Values estimated by a neural network for known or invented materials (not first-principles results)

amorphous SiO₂/HfO₂ interface modified by a layer of beryllium oxide by ML-DFT (r2SCAN) (remark: a learned potential made the glass; this method failed a lab check; the HfO2 is largely crystalline) -> ΔVth 0.054 V
bismuth thiophosphate (space group Ibca), Sn-on-Bi substitution, in the growth regime where the defect forms most readily by ML-r²SCAN+rVV10 with HSE06 band edges (remark: further charges may be stable) -> formation energy for EF in the middle of the band gap 0.52 eV
InMn₃C₂N₄O₄ (space group P-1), In diffusion via vacancies, ion charge: 3, path: the easiest by ML-HSE06 on a learned potential's paths -> activation energy for migration 1.47 eV
monolayer GaSe on 1T-TaS2 by ML-r²SCAN+rVV10 -> unrelaxed work of separation W_sep 0.27 J m-2
NaBiSe3 (space group R-3) by ML-r²SCANh -> optical permittivity ε_opt 8.8
PtPdSc₂ (space group Cmmm), (201) facet by ML-DFT (r2SCAN) -> γ_surf 1.36 J m-2
InPtTm (space group P-62m), Pt diffusing interstitially, path: the easiest by ML-r²SCAN on a learned potential's paths -> activation energy for migration 0.78 eV
bcc molybdenum, dilute limit of Fe doping by ML-DFT (r2SCAN) -> solution energy relative to the elemental solute 0.61 eV
Ge2CoAs (space group P21/m), (111) surface by ML-DFT (r2SCAN) -> γ_surf 0.99 J m-2
WRhO₃N (space group P-1) by ML-r²SCAN+U -> B0 221 GPa
Pt₃GaHf₅ (space group P6₃/mcm), pair of Ga_Pt and Pt_Ga antisite defects, charge: 0 by ML-DFT (r2SCAN) -> antisite pair formation energy (nearby sites) 0.55 eV
Ge₀.₃₃Se₀.₆₇ glass by an ML model of a learned potential -> density 3.93 g/cm^3
Si0.6875Ge0.3125/Si0.09375Ge0.90625 on Si(001) by ML-HSE06 + SOC (remark: this method failed a lab check) -> band offset VBM(Si₀.₆₈₇₅Ge₀.₃₁₂₅) − VBM(Si₀.₀₉₃₇₅Ge₀.₉₀₆₂₅) -0.63 eV
NbMoF₆ (space group R-3m) by ML-hybrid DFT (HSE06) -> estimated bandgap 2.11 eV
BaGeTe₂ (space group R-3m) by ML-DFT (r2SCAN) -> enthalpy of formation -0.96 eV atom⁻¹
amorphous SiO₂/HfO₂ interface modified by an oxide layer of 75 at.% Zr and 25 at.% P on a cation basis by ML-DFT (r2SCAN) (remark: a learned potential made the glass; this method failed a lab check; the HfO2 is largely crystalline) -> ΔVth -0.179 V